Machine-learning estimates, not calculations

Within estimated r2SCAN+rVV10, Cmcm Sr3Sn2O7(100) on I4/mcm RbN3(112) is found to have a work of separation of 0.48 J m-2. RuB₂(001) [Pmmn] on a ZrSi₂(001) [Cmcm] substrate was studied in estimated r2SCAN+rVV10, where its work of separation equals 3.62 J m-2. Within estimated r2SCAN+rVV10, Ni₂B(211) [I4/mcm] on an Ag(100) [Fm-3m] substrate is found to have a work of separation of 2.64 J m-2. Within estimated r2SCAN+rVV10, Fm-3m Cu(110) on Im-3m Li(111) is found to have a work of separation of 2.3 J m-2.